Rough figures, taken from calculations and perturbed at random

{"compound": "m-hafnium dioxide", "system": "tantalum–nitrogen defect pair (Ta_Hf–N_O)", "method": "approximate HSE", "binding energy (positive if they attract) (N_O(-1) + Ta_Hf(0) → N_O–Ta_Hf(-1)) [eV]": 0.24}